ML estimates for materials that may not exist (not calculations).

With ML-DFT-r2SCAN, we obtain for orthorhombic Ge14Mg7NiO40Zr2 (Cmce) a gap to the next-higher conduction band of 0.83 eV.
Calculations on Tl2NaNbS4 (Fddd) with ML-r2SCAN+rVV10 yield a gap to the next-higher conduction band of 0.03 eV.
With ML-r2SCAN+rVV10, we obtain for orthorhombic GaSc3Te6 (Cmc2_1) a gap to the next-higher conduction band of 0.07 eV.
Calculations on Rb4(HSeO4)2(H3AsO4)(SeO4) (P21) with ML-DFT-r2SCAN yield a gap to the next-higher conduction band of 0.74 eV.
With ML-r2SCAN+rVV10, we obtain for tetragonal Cl4H4LaN (I4_1/a) a gap to the next-higher conduction band of 0.00 eV.
Calculations on cubic AlIrVZr (F-43m) with ML-DFT-r2SCAN yield a gap to the next-higher conduction band of 0.42 eV.
With ML-DFT-r2SCAN, we obtain for Be3Cu2Sc2O5S2 (I4/mmm) a gap to the next-higher conduction band of 0.16 eV.
Calculations on trigonal Br6CsSrY (P-31c) with ML-r2SCAN+rVV10 yield a gap to the next-higher conduction band of 0.00 eV.
With ML-r2SCAN+rVV10, we obtain for orthorhombic Cs3S2TaTe2 (Pnma) a gap to the next-higher conduction band of 0.01 eV.
With ML-r2SCAN+rVV10, we obtain for triclinic CrH12Ir2O3Si11 (P-1) a gap to the next-higher conduction band of 0.20 eV.
With ML-r2SCAN+rVV10, we obtain for C13H14Br2N2O2RuSe (P-1) a gap to the next-higher conduction band of 0.06 eV.
Calculations on monoclinic GeS4Te (C2/m) with ML-r2SCAN+rVV10 yield a gap to the next-higher conduction band of 1.00 eV.
With ML-DFT-r2SCAN, we obtain for triclinic Cl2O3RbSeSm (P-1) a gap to the next-higher conduction band of 0.05 eV.
With ML-r2SCAN+rVV10, we obtain for triclinic Al4HgSSb4 (P1) a gap to the next-higher conduction band of 0.47 eV.
With ML-DFT-r2SCAN, we obtain for monoclinic AuO8ScW2 (C2/c) a gap to the next-higher conduction band of 0.11 eV.
Calculations on monoclinic As2Ca2Cd (Cm) with ML-r2SCAN+rVV10 yield a gap to the next-higher conduction band of 0.43 eV.
Calculations on hexagonal Bi2HgLiNa3 (P6_3/mmc) with ML-r2SCAN+rVV10 yield a gap to the next-higher conduction band of 0.22 eV.
Calculations on monoclinic B4CrMo2S14Ti (Pm) with ML-r2SCAN+rVV10 yield a gap to the next-higher conduction band of 0.11 eV.
With ML-DFT-r2SCAN, we obtain for trigonal HgNbO3 (P-31m) a gap to the next-higher conduction band of 0.66 eV.
With ML-DFT-r2SCAN, we obtain for FrTiO(AsO4) (Pna21) a gap to the next-higher conduction band of 0.01 eV.
Calculations on orthorhombic K8Po6Sn (Pmn2_1) with ML-r2SCAN+rVV10 yield a gap to the next-higher conduction band of 0.39 eV.
Calculations on trigonal I6Pb2Pd (P-31m) with ML-r2SCAN+rVV10 yield a gap to the next-higher conduction band of 0.08 eV.
Calculations on tetragonal AgAlCeO4 (I-4) with ML-DFT-r2SCAN yield a gap to the next-higher conduction band of 0.06 eV.
Calculations on monoclinic P3Sr3Y (P2_1/c) with ML-r2SCAN+rVV10 yield a gap to the next-higher conduction band of 0.02 eV.